Estimates, from a fitted model

# ML-estimated shear modulus μ [GPa]; ML-estimated atomic volume [Å³]; ML-estimated Debye temperature Θ_D [K]
V2Al16.16In4.04 intermetallic, 41.1 17.9 346
Na2ScF5 (sodium scandium fluoride), 26.5 13.2 427
Au3Sb (gold antimonide) (Cmcm), 18.7 19.0 138
Ti0.54Zr0.46B2 (titanium zirconium boride), 248 9.3 1052
DyTa6Sn6 (P6/mmm), 78 21 308
Mn2HfH2O5, 53 10.3 441
Mn3Ga2(GeO4)3, 74 10.8 539
CoB2F8, 20.4 11.5 373
VNiPd intermetallic, 84 12.9 407
In3Cu, 19.0 22 190
MgBi2O4 (magnesium bismuth oxide), 33.4 15.3 273
AgYS2 (silver yttrium sulfide), 22.5 23 244
Rb2CBr6, 4.75 32 116
TaCoF8 (tantalum cobalt fluoride), 17.0 13.5 250
Mg2C (magnesium carbide), 88 13.5 795
Al2Ir intermetallic, 98 14.8 413